Estimated by a model fitted to DFT

When a defect pair of a Li-on-Hf substitution and a vanadium interstitial in monoclinic hafnium dioxide is calculated with surrogate HSE06 hybrid DFT (remark: shallow levels aren't counted), the transition level above valence band (+3/+2) is 0.05 eV.
When the nearest-neighbour configuration of an empty Al lattice site and one Cl atom in place of a host N atom in wurtzite AlN is calculated with ML-predicted HSE06 (remark: shallow levels aren't counted), the +1/0 level, VBM-referenced is 1.59 eV.